At the ML-PBE0 level, ErReS₅ in C222₁, #20 shows a formation enthalpy of -1.0 eV/atom.